Approximate values: calculated results with some random noise added.

Using approximate DFT (r2SCAN), we find that the diffusion activation energy for diffusion of tungsten-site zirconium via tungsten vacancies in W (tungsten) is 5.93 eV.
Going by approximate DFT (r2SCAN), the upper bound for the barrier height of long-range 3-D migration for helium hopping between interstitial positions in SnO (tin monoxide) (P4/nmm, No. 129, tetragonal, charge state 0) should be about 1.85 eV.
Turning to Hg0.5625Mg0.4375Se0.1875Te0.8125/CdTe on CdTe(110), the approximate HSE06 with spin–orbit coupling CBO (CdTe − Hg$_{0.5625}$Mg$_{0.4375}$Se$_{0.1875}$Te$_{0.8125}$) amounts to 0.59 eV.
According to approximate r2SCAN+rVV10 with HSE06 band edges, the CBO (Rb$_{2}$PtS$_{2}$ − ZrO$_{2}$) for Immm Rb2PtS2(011) on Fm-3m ZrO2(111) equals about 0.1 eV.
In this work, the VBO (TiNBr − GeSe) for GeSe on TiNBr (remark: unreliable, as it has next to no gap; this method failed a lab check: barrier for holes) at the approximate r2SCAN+rVV10 with HSE06 band edges level is -1.3 eV.
With exchange and correlation described by approximate r2SCAN+rVV10 with HSE06 band edges, the CBO (Cu$_{3}$VS$_{4}$ − LaAlO$_{3}$) for a Cu$_{3}$VS$_{4}$(110)/cubic LaAlO$_{3}$(110) junction is -0.80 eV.
For a complex of nitrogen substituting for oxygen and niobium substituting for zirconium (N$_\text{O}$–Nb$_\text{Zr}$) in monoclinic zirconia, we find the approximate DFT (r2SCAN) minimum energy found with respect to the nearest pair for charge 0 and defect–defect distance 4.27 Å to be about 0.42 eV.
When a complex of strontium substituting for zirconium and tantalum substituting for zirconium (Sr$_\text{Zr}$–Ta$_\text{Zr}$) in m-zirconia is treated with approximate DFT (r2SCAN), the metastable acceptor ionization energy (0/1−) is 0.2 eV.
As for a complex of fluorine substituting for oxygen and silicon substituting for zinc (F$_\text{O}$–Si$_\text{Zn}$) in ZnO (zinc oxide), the minimum energy found with respect to the nearest pair for charge +3 and defect–defect distance 4.57 Å with approximate DFT (r2SCAN) comes out at -0.84 eV.
If you need the vacancy–solute binding energy (positive values indicate attraction) for diffusion of rhodium-site gold via rhodium vacancies in Rh (rhodium), approximate DFT (r2SCAN) gives about 0.21 eV.
At the approximate hybrid DFT (HSE06) level, the metastable E$_{CBM}$ - E(1−/2−) for a vacancy of Hf next to a vacancy of O in HfSiO4 (I41/amd) is 5.69 eV.
